| Compound | Symmetry | System | Functional | Remark | Result |
|---|---|---|---|---|---|
| S-Te-Sb-Ga-Ge glass (26 at.% Te, 11 at.% Sb, 8 at.% Ga and 6 at.% Ge, balance S) | - | - | an ML model of a learned potential | - | density 4.12 g/cm³ |
| NpP$_2$BrO$_8$ | No. 23 | - | ML-DFT (r2SCAN) | without LO-TO splitting | highest zone-center phonon 1129 cm⁻¹ |
| MgMnSb2O7 | P1 | - | ML-r²SCAN+U | - | electron effective mass 0.36 electron masses |
| AuThSe$_2$ | No. 12 | Ba on the Au site | ML-hybrid DFT (HSE06) | further charges may be stable | transition level above valence band (+1/0) 1.17 eV |
| body-centered tetragonal indium metal | - | isolated Sn impurity | ML-DFT (r2SCAN) | - | heat of solution from its element 0.41 eV |
| CsCdInCl6 | P-31c | - | ML-hybrid DFT (HSE06) | - | predicted band gap 5.12 eV |
| YGa6 on AlSb(001) | - | - | ML-r²SCAN with HSE06 band edges | this method failed a lab check | electron barrier 0.75 eV |
| Mg3Al2Cd2S8 | I-42m | - | ML-DD-r²SCANH | - | predicted band gap 4.62 eV |
| K$_3$OI(110) [Pm$\bar{3}$m] on a Ba$_2$TiO$_4$(001) [P2$_1$/c] substrate | - | - | ML-r²SCAN+rVV10 with HSE06 band edges | - | valence offset (film less substrate) 2.10 eV |
| ZnPdZrHf | No. 99 | - | ML-DFT (r2SCAN) | - | plasma frequency 3.86 eV |
| F-43m GaAs(100) on P-6m2 WC(11-20), fit 3 | - | - | ML-r²SCAN+rVV10 | this method failed a lab check | work of separation 2.88 J/m² |
| Ag$_2$GeS$_3$ | No. 36 | Ni on the Ge site | ML-hybrid DFT (HSE06) | further charges may be stable | transition level above valence band (+1/0) 0.01 eV |
| Pd$_4$Ta$_3$Zr$_9$C$_8$ | No. 12 | (100) surface | ML-DFT (r2SCAN) | - | surface energy 1.87 J/m² |
| Ba$_7$H$_{13}$C$_{27}$I$_{14}$N | No. 12 | - | ML-hybrid DFT (HSE06) | - | predicted band gap 1.73 eV |
| amorphous Si21P5Te51Se23 | - | - | ML-r²SCAN+D3 | a learned potential made the glass | predicted gap without tail states 1.32 eV |
| Al$_5$MnTh$_3$ | No. 189 | neutral Mn vacancy, manganese-rich environment | ML-DFT (r2SCAN) | - | formation energy 1.08 eV |
| GaAg$_6$Sc$_{12}$ | No. 204 | - | ML-DFT (r2SCAN) | - | plasma frequency 1.47 eV |
| SnAgYTe$_3$ | No. 63 | (001) surface | ML-r²SCAN+rVV10 | - | surface energy 0.42 J/m² |
| scandium digermanate | No. 14 | neutral O vacancy, oxygen-rich environment | ML-DFT (r2SCAN) | - | formation energy 3.29 eV |
| ferroelectric orthorhombic hafnium(IV) oxide | - | Fe on the Hf site | ML-DFT (r2SCAN) | further charges may be stable | transition level above valence band (0/-1) 1.14 eV |
| MnBa | No. 194 | (0001) surface | ML-r²SCAN+rVV10 | - | work function 2.55 eV |
| Sb$_2$O$_9$S$_2$ | No. 92 | - | ML-DFT (r2SCAN) | - | hole mass 3.17 m_e |
| KCu4MgP3O13 | P21/m | - | ML-DFT (r2SCAN) | - | formation energy -1.94 eV per atom |
| Se-Si-S glass (21 at.% Si and 14 at.% S, balance Se) | - | - | ML-r²SCAN with HSE06's shift | a learned potential made the glass; this method failed a lab check | predicted Tauc gap 1.91 eV |